Output of a DFT surrogate for known or invented materials

[ML-r2SCAN with HSE06's shift] a-Se0.38Sb0.26Te0.21Ge0.15 (remark: a learned potential made the glass; this method failed a lab check): estimated Eg (Tauc) = 1.00 eV
[ML-DFT (r2SCAN)] monoclinic Pa2Ga5Co2Ge4 [#12]: estimated band gap = 0.00 eV
[ML-DFT (r2SCAN)] Ta3B4/gallium arsenide (001) metal-semiconductor junction: interfacial energy γ = 1.78 J/m²
[ML-DFT (r2SCAN)] monoclinic BaCaGeO4 [#11]: mh = 3.8 m0
[ML-hybrid DFT (HSE06)] trigonal Sr3TeS2 [#164]: high-frequency dielectric constant = 4.66
[ML-r2SCAN+rVV10] a-Ta0.84Ti0.16O2.42 (remark: a learned potential made the glass): formation energy = -3.07 eV/atom
[ML-DFT (r2SCAN)] monoclinic C12H8N6O2S [#15]: average electron effective mass = 6.5 m0
[ML-DFT (r2SCAN)] orthorhombic LaZr3N5 [#19]: static εr = 53.7
[ML-r2SCAN+rVV10] silver (110)/1L platinum diselenide contact: unrelaxed work of separation W_sep = 0.93 J/m²
[ML-DFT (r2SCAN)] Rh2AuZn3 [Cmmm]: plasma frequency = 4.98 eV
[ML-hybrid DFT (HSE06)] triclinic GdTbBi22As8Te24 [#1] (remark: 4f levels left out): estimated band gap = 0.69 eV
[ML-hybrid DFT (HSE06)] a-Si0.72Ta0.28O2.14 (remark: a learned potential made the glass): estimated electronic band gap taking tail states into account = 5.36 eV